Q: What does ML-r²SCAN+rVV10 with HSE06 band edges give for a BaMg2P2(0001)/AlGaAs2(100) [zincblende (110)] junction?
A: The valence band offset ΔEv (positive if lower in AlGaAs2) is -0.57 eV.

Q: What does ML-r²SCAN+rVV10 with HSE06 band edges give for a BP(110)/CeO2(111) junction?
A: The valence band offset ΔEv (positive if lower in CeO2) is 1.99 eV.

Task: estimate the ML-r²SCAN+rVV10 with HSE06 band edges result for a ZrSiO4(110)/KN3(001) junction.
Answer: valence band offset ΔEv (positive if lower in KN3) -1.69 eV

Q: What does ML-r²SCAN+rVV10 with HSE06 band edges give for Fm-3m BaSe(100) on P21/c La2Si2O7(011)?
A: The valence band offset ΔEv (positive if lower in La2Si2O7) is 2.09 eV.